Surrogate-model predictions

With ML-estimated r2SCAN+rVV10, we obtain for PdCoO2(0001) (R-3m)/Ti2O(0001) (P-3m1) an ideal work of separation (W_sep) of 7.42 J/m².
Calculations on SrPd2(111) (Fd-3m)/ZnSnF6(01-12) (R-3) with ML-estimated r2SCAN+rVV10 (remark: this method failed a lab check: work of separation) yield an ideal work of separation (W_sep) of 2.12 J/m².
With ML-estimated r2SCAN+rVV10, we obtain for Co2Si(001) (Pnma)/Mo5Si3(110) (I4/mcm) an ideal work of separation (W_sep) of 4.24 J/m².
With ML-estimated r2SCAN+rVV10, we obtain for Ti2O3(01-12) (R-3c)/NdScO3(100) (Pnma) (remark: this method failed a lab check: work of separation) an ideal work of separation (W_sep) of 1.92 J/m².
Calculations on R-3c GaBO3(10-14) on P2/c InTaO4(010) with ML-estimated r2SCAN+rVV10 yield an ideal work of separation (W_sep) of 0.87 J/m².
Calculations on GeSb2Te4(0001) (R-3m)/SrSiO3(10-1) (C2/c) with ML-estimated r2SCAN+rVV10 yield an ideal work of separation (W_sep) of 0.29 J/m².
With ML-estimated r2SCAN+rVV10, we obtain for Au(001) on a Sn-ended Ti2SnC(0001) substrate (remark: this method has passed no lab check, and failed one on pairs that react) a separation work of 2.13 J/m².
Calculations on PdSb2(100) (Pa-3)/NaHoS2(0001) (R-3m) with ML-estimated r2SCAN+rVV10 (remark: this method failed a lab check: work of separation) yield an ideal work of separation (W_sep) of 0.36 J/m².